# Neural-network predictions for possibly hypothetical materials (not calculations)

With ML-DFT-r2SCAN, we obtain for a-Zr₀.₅Hf₀.₂₇Si₀.₂₃O₂ (remark: a learned potential made the glass) a static k value of 16.5.
Calculations on the Be_B defect in alpha-LaB₃O₆ with ML-r2SCAN with HSE06 band edges (remark: further charges may be stable) yield an acceptor level (-/0) above E_v of 1.43 eV.
With ML-r2SCAN+rVV10 with HSE06 band edges, we obtain for cubic NbO(100) on top of rhombohedral MgCN₂(011̄2) (remark: this method failed a lab check) an electron barrier height of 1.69 eV.
Calculations on LiPO3 in P21/c with ML-DFT-r2SCAN yield an E_f of -2.44 eV per atom.
Calculations on monolayer PtS2 on TaC(100) with ML-r2SCAN+rVV10 yield a W_ad (unrelaxed) of 1.27 J/m2.
Calculations on the Hᵢ defect in hexagonal AcCl₃ in P6₃/m with ML-DD-RSH-CAM (remark: further charges may be stable) yield a donor level (0/+) above E_v of 5.02 eV.
Calculations on double-layer VS with ML-r2SCAN+rVV10 (remark: this method failed a lab check) yield a separation energy per unit area of 0.403 J/m2.
Calculations on a MgRh/BP(001) Schottky junction with ML-r2SCAN with HSE06 band edges (remark: this method failed a lab check) yield an electron barrier height of 1.28 eV.
With ML-DFT-r2SCAN, we obtain for a (101̄1)-oriented surface of trigonal Nd₂Cd₆S₉ in P31m a meta-GGA (r2SCAN) adsorption energy for *N of 1.90 eV.
With ML-DFT-r2SCAN, we obtain for amorphous In47Ti41Y12 oxide (remark: a learned potential made the glass) an estimated gap with tail states of 3.10 eV.
With ML-DFT-r2SCAN, we obtain for tetragonal AlCoIrSi₂ in I4̄m2 a Drude plasma energy ħΩ_p of 4.57 eV.
With ML-r2SCAN, quasi-harmonic to first order, we obtain for monoclinic La₈CuIr₉Pt₄ in P2₁/m a r²SCAN orientation-averaged coefficient of linear thermal expansion at 300 K of 8.9 ppm/K.
Calculations on triclinic Bi₂₃Ge₂AsO₄₀ in P1 with ML-DFT-r2SCAN yield an E_f of -1.35 eV per atom.
Calculations on a W₅Si₃/Si(111) Schottky junction with ML-r2SCAN with HSE06 band edges (remark: this method failed a lab check) yield an electron barrier height of 0.53 eV.
With ML-DFT-r2SCAN, we obtain for a NbTe₂/6H-SiC(0001) Schottky junction an interface energy per unit area of 1.71 J/m2.
Calculations on monoclinic CsLiCuBr₄ in P2₁/m with ML-DFT-HSE06 yield an estimated electronic band gap of 1.41 eV.